Output of a DFT surrogate for real and hypothetical materials

Task: estimate the ML-r2SCAN result for glassy MgO0.12N0.587 (remark: a learned potential made the glass).
Answer: zero-frequency dielectric constant 11.7

Task: estimate the ML-r2SCAN result for glassy Si0.62Al0.2Zr0.18O0.911N0.66 (remark: a learned potential made the glass).
Answer: zero-frequency dielectric constant 9.6

Task: estimate the ML-r2SCAN result for glassy Ge10Si8As14Se68 (remark: a learned potential made the glass).
Answer: zero-frequency dielectric constant 8.0

Q: What does ML-r2SCAN give for glassy Si7As39Sb25Se29 (remark: a learned potential made the glass)?
A: The zero-frequency dielectric constant is 19.6.

Q: What does ML-r2SCAN give for amorphous Ge44Te39Se17 (remark: a learned potential made the glass)?
A: The zero-frequency dielectric constant is 25.4.

Task: estimate the ML-r2SCAN result for glassy 39.7Al2O3·25.6In2O3·34.7HfO2 (remark: a learned potential made the glass).
Answer: zero-frequency dielectric constant 13.1

Q: What does ML-r2SCAN give for amorphous W39Ga31N30 oxide (remark: a learned potential made the glass)?
A: The zero-frequency dielectric constant is 8.5.

Task: estimate the ML-r2SCAN result for glassy Ge48Se33S19 (remark: a learned potential made the glass).
Answer: zero-frequency dielectric constant 18.4